## SrSb2B4O12 in C2/c, neutral boron-site vacancy, B-rich
ML-DFT-r2SCAN results
formation energy: 9.2 eV

## Ra2CoTeO6 in P2_1/c, neutral cobalt-site vacancy, Co-rich
ML-r²SCAN+U results
formation energy: 4.0 eV

## La2CuZnAl6 in P4mm, neutral lanthanum-site vacancy, La-rich
ML-DFT-r2SCAN results
formation energy: 4.1 eV

## Ba2Cu(OH)6 in P2_1/c, neutral oxygen-site vacancy, O-rich
ML-r²SCAN+U results
formation energy: 3.0 eV

## FeRh2Cd in P4/mmm, neutral Cd vacancy, Cd-rich
ML-DFT-r2SCAN results
formation energy: 2.1 eV

## ScTi5N3 in C2/m, neutral nitrogen-site vacancy, N-rich
ML-DFT-r2SCAN results
formation energy: 4.7 eV

## NiNb4S8 in F-43m, neutral niobium-site vacancy, Nb-rich
ML-DFT-r2SCAN results
formation energy: 4.1 eV

## Cs13Ag2Sb5 in P-3m1, neutral silver-site vacancy, Ag-rich
ML-r²SCAN+rVV10 results
formation energy: 0.8 eV

## TiBe2Al7FeCo8 in Fm-3m, neutral beryllium-site vacancy, Be-rich
ML-DFT-r2SCAN results
formation energy: 1.3 eV

## FeCo in P3_121, neutral cobalt-site vacancy, Co-rich
ML-DFT-r2SCAN results
formation energy: 1.9 eV

## ScAg8In in P4/m, neutral Ag vacancy, Ag-rich
ML-DFT-r2SCAN results
formation energy: 0.6 eV

## Ca2Pd5Bi3 in Cmc2_1, neutral calcium-site vacancy, Ca-rich
ML-DFT-r2SCAN results
formation energy: 2.9 eV

## CsLiSnS3 in Cm, neutral S vacancy, S-rich
ML-r²SCAN+rVV10 results
formation energy: 1.3 eV

## Ir13Ti12Si16 in Pm-3m, neutral iridium-site vacancy, Ir-rich
ML-DFT-PBEsol results
formation energy: 0.4 eV

## Li7ISe2 in P1, neutral selenium-site vacancy, Se-rich
ML-r²SCAN+rVV10 results
formation energy: 4.7 eV

## Na2Nb2Se3S in P3m1, neutral sulfur-site vacancy, S-rich
ML-DFT-r2SCAN results
formation energy: 4.2 eV

## CoNiBeSi in P4mm, neutral silicon-site vacancy, Si-rich
ML-DFT-r2SCAN results
formation energy: 1.5 eV

## CaCdZrTiO6 in P4_2, neutral oxygen-site vacancy, O-rich
ML-r²SCAN+rVV10 results
formation energy: 5.1 eV

## Al7CrSi2N7 in C2/c, neutral nitrogen-site vacancy, N-rich
ML-DFT-r2SCAN results
formation energy: 3.9 eV

## Sc2PdMn8 in P4/mmm, neutral Sc vacancy, Sc-rich
ML-DFT-r2SCAN results
formation energy: 2.5 eV

## NaCuSi6As6 in P2/m, neutral arsenic-site vacancy, As-rich
ML-DFT-r2SCAN results
formation energy: 2.2 eV

## Y6Cu2Zn in Immm, neutral zinc-site vacancy, Zn-rich
ML-DFT-r2SCAN results
formation energy: 1.5 eV

## Na3PSe3 in P2_13, neutral phosphorus-site vacancy, P-rich
ML-r²SCAN+rVV10 results
formation energy: 1.8 eV

## Hf2Ti3GeO12 in Cmm2, neutral oxygen-site vacancy, O-rich
ML-DFT-r2SCAN results
formation energy: 4.6 eV

## BeAl2SnN4 in Cm, neutral nitrogen-site vacancy, N-rich
ML-DFT-r2SCAN results
formation energy: 2.9 eV

## KLiN2H4S2O6 in P21, neutral O vacancy, O-rich
ML-r²SCANh results
formation energy: 2.5 eV

## Ba8As7Ir7RhS in Fdd2, neutral iridium-site vacancy, Ir-rich
ML-DFT-r2SCAN results
formation energy: 0.1 eV

## Sn2Ge2O7 in P-1, neutral oxygen-site vacancy, O-rich
ML-DFT-r2SCAN results
formation energy: 2.8 eV

## Ta5Nb4Rh in P4/mmm, neutral niobium-site vacancy, Nb-rich
ML-DFT-r2SCAN results
formation energy: 2.8 eV

## Y3SmPd2Sn2O14 in C2/m, neutral O vacancy, O-rich
ML-DFT-r2SCAN results
formation energy: 2.5 eV

## AlBi4In6GaS18 in Pm, neutral S vacancy, S-rich
ML-HSE06+D3 results
formation energy: 1.9 eV

## Nd2CuO4 in Cmce, neutral oxygen-site vacancy, O-rich
ML-DFT-r2SCAN results
formation energy: 3.0 eV